ML-DFT (r2SCAN) predicts that a neutral Ca vacancy defect (v_Ca) in Mg₃Ca₃Te₂O₁₂ (Ia3̄d) (Ca-rich growth conditions) has a defect formation enthalpy ΔHf of 11.16 eV.